formula; symmetry; case; theory; remark; E(+/0) - E_VBM [eV]
Be4Te3Se; P-4m2; Mg on Be's site; ML-hybrid DFT (HSE06); further charges may be stable; 0.01